Surrogate-model predictions (not simulated directly)

ML-r2SCAN+rVV10 run on Re(0001) on Co-ended CoSi(111) (FeSi structure) (remark: this method failed a lab check) finished: separation work = 4.3 J m⁻²
ML-r2SCAN+rVV10 run on Al(111) on PbF2(111) (fluorite structure) (remark: this method failed a lab check) finished: separation work = 0.7 J m⁻²
ML-r2SCAN+rVV10 run on K(110) on top of lithium niobate-type LiTaO₃(112̄0) (remark: this method failed a lab check) finished: separation work = 0.7 J m⁻²
ML-r2SCAN+rVV10 run on Na(110) on top of TiO₂(001) (anatase type) (remark: this method failed a lab check) finished: separation work = 1.3 J m⁻²
ML-r2SCAN+rVV10 run on Ni(111) on top of rock salt-type KBr(110) (remark: this method failed a lab check) finished: separation work = 0.6 J m⁻²
ML-r2SCAN+rVV10 run on Os(0001) on top of N-terminated TaN(112̄1) (ε-TaN type) (remark: this method failed a lab check) finished: separation work = 3.5 J m⁻²
ML-r2SCAN+rVV10 run on Pt(111) on MoB2(01−12) (rhombohedral MoB2 structure) (remark: this method failed a lab check) finished: separation work = 4.2 J m⁻²
ML-r2SCAN+rVV10 run on Hf(0001) on top of Pd-terminated delafossite-type PdCoO₂(0001) (remark: this method failed a lab check) finished: separation work = 6.2 J m⁻²
ML-r2SCAN+rVV10 run on Pd(001) on top of CuAl2-type Ta₂Si(101) (remark: this method failed a lab check) finished: separation work = 5.0 J m⁻²
ML-r2SCAN+rVV10 run on Sn(100) on top of FeSi-type RhSi(001) (remark: this method failed a lab check) finished: separation work = 1.6 J m⁻²
ML-r2SCAN+rVV10 run on Pt(001) on top of orthorhombic perovskite-type LaGaO₃(010) (remark: this method failed a lab check) finished: separation work = 2.1 J m⁻²
ML-r2SCAN+rVV10 run on Pt3Sn(111) on MgGa2O4(001) (spinel structure) (remark: this method failed a lab check) finished: separation work = 0.9 J m⁻²
ML-r2SCAN+rVV10 run on Pb(111) on top of rock salt-type NbN(001) (remark: this method failed a lab check) finished: separation work = 1.0 J m⁻²
ML-r2SCAN+rVV10 run on La(111) on CaWO4(001) (scheelite structure) (remark: this method failed a lab check) finished: separation work = 1.5 J m⁻²
ML-r2SCAN+rVV10 run on Rh(111) on top of WC-terminated ζ-Fe2N-type W₂C(110) (remark: this method failed a lab check) finished: separation work = 4.9 J m⁻²
ML-r2SCAN+rVV10 run on Cu₃Au(111) on top of Sr-terminated orthorhombic perovskite-type SrHfO₃(101) (remark: this method failed a lab check) finished: separation work = 1.0 J m⁻²
ML-r2SCAN+rVV10 run on Bi(0001) on top of β-NaFeO2-type LiGaO₂(100) (remark: this method failed a lab check) finished: separation work = 0.7 J m⁻²
ML-r2SCAN+rVV10 run on Pt(001) on top of rock salt-type CaO(001) (remark: this method failed a lab check) finished: separation work = 1.3 J m⁻²
ML-r2SCAN+rVV10 run on NiAl(110) on top of rock salt-type HfN(110) (remark: this method failed a lab check) finished: separation work = 3.1 J m⁻²
ML-r2SCAN+rVV10 run on Sb(0001) on TiB(101) (FeB structure) (remark: this method failed a lab check) finished: separation work = 1.6 J m⁻²
ML-r2SCAN+rVV10 run on Ag(111) on top of Fe2P-type Pd₂Si(0001) (remark: this method failed a lab check) finished: separation work = 2.3 J m⁻²
ML-r2SCAN+rVV10 run on Zn(0001) on top of rock salt-type ZrC(001) (remark: this method failed a lab check) finished: separation work = 1.7 J m⁻²
ML-r2SCAN+rVV10 run on Ni(001) on top of BaO-terminated cubic perovskite-type BaSnO₃(001) (remark: this method failed a lab check) finished: separation work = 1.0 J m⁻²
ML-r2SCAN+rVV10 run on Ir(111) on top of tugarinovite-type MoO₂(010) (remark: this method failed a lab check) finished: separation work = 1.5 J m⁻²